Machine-learning estimates, not calculations

Formula, Space group, Case, Method, Result
monoclinic HfO2, -, Ni on Hf's site next to interstitial K, ML-predicted HSE06, energy released by the reaction Ni_Hf(+1) + K_i(+1) → Ni_Hf–K_i(+2) 0.3 eV
β-Ga2O3, C2/m, Ca-on-Ga substitution as a nearest neighbour of P occupying one O site, estimated HSE06, energy released by the reaction Ca_Ga(-1) + P_O(+1) → Ca_Ga–P_O(0) 0.24 eV
cubic diamond (C), -, Ca substituting for C in the first coordination shell of a single Be atom replacing C, ML-estimated HSE06, binding energy with pair and constituents neutral 6.24 eV
hexagonal GaN, -, Sc_Ga-Co_i pair, ML-HSE06, complex binding energy with E_F at the conduction band's bottom 0.27 eV
4H-SiC, -, Zn_C substitutional defect immediately neighbouring one Ca atom in place of a host Si atom, ML-predicted HSE06, charge-conserving binding energy for Ca_Si(0) + Zn_C(0) → Ca_Si–Zn_C(0) 2.51 eV
c-Si, -, nearest-neighbour pair of a single Na interstitial and a vacant Si site, surrogate HSE06, energy released by the reaction v_Si(-2) + Na_i(+1) + e⁻ → v_Si–Na_i(-2) 1.46 eV
HfZrO4, Pc, "complex of a single O atom replacing Zr and Sc substituting for Hf at nearest-neighbour separation, an ordered alloy", ML-predicted HSE06, binding energy for E_F pinned at the host's own trapped hole's level 0.2 eV
α-Al2O3, -, first-neighbour pair formed by F on the O sublattice and Fe occupying one Al site, ML-predicted HSE06, "binding energy, neutral complex from neutral partners 4.64 eV"